Output of a DFT surrogate for known or invented materials (not first-principles results).

When Ti substituting for Ta in ordered Ta₀.₂₅Nb₁.₇₅O₅ (space group Immm, orthorhombic) is calculated with ML-HSE06 (remark: further charges may be stable), the transition level ε(+/0) measured from the VBM is 0.72 eV.
We ran ML-HSE06 on Zr on Bi's site in BiI3 (space group P-31m) (remark: further charges may be stable) and found that its transition level ε(+/0) measured from the VBM is 2.03 eV.
We ran ML-HSE06 on Al on Mg's site in MgMoN2 (space group P63/mmc) (remark: further charges may be stable) and found that its transition level ε(+/0) measured from the VBM is 1.13 eV.
We ran ML-r²SCAN with HSE06 band edges on P on In's site in In3AlP4 (space group P-43m) (remark: further charges may be stable) and found that its transition level ε(+/0) measured from the VBM is 1.29 eV.
When Si on Ga's site in Ga8As7P (space group F-43m) is calculated with ML-HSE06 (remark: further charges may be stable), the transition level ε(+/0) measured from the VBM is 1.49 eV.
We ran ML-DD-RSH-CAM on Ga substituting for Be in ZnBeSi₂N₄ (space group I4̄, tetragonal) (remark: further charges may be stable) and found that its transition level ε(+/0) measured from the VBM is 5.43 eV.
When Br substituting for Se in SeC₂ (space group P4₂/nmc, tetragonal) is calculated with ML-HSE06 (remark: further charges may be stable), the transition level ε(+/0) measured from the VBM is 0.95 eV.
When Te on F's site in CaF2 (space group I4/mmm) is calculated with ML-HSE06 (remark: further charges may be stable), the transition level ε(+/0) measured from the VBM is 4.00 eV.